ML-r²SCAN with HSE06 band edges gives the N_O defect in Sr₆ZrO₈ in Fm-3m (remark: further charges may be stable) a (−1/0) charge transition level above the VBM of 2.5 eV.
ML-r²SCAN+rVV10 gives Hf(SeO₃)₂ in R-3 a G of 18 GPa.